Machine-learning estimates, not calculations

We ran ML-estimated HSE06 hybrid DFT on hafnium-site gallium next to hafnium-site boron in tetragonal HfSiO4 (I4_1/amd, No. 141) and found that its binding energy (positive if they attract) (B_Hf(0) + Ga_Hf(-1) → B_Hf–Ga_Hf(-1)) is 0.49 eV.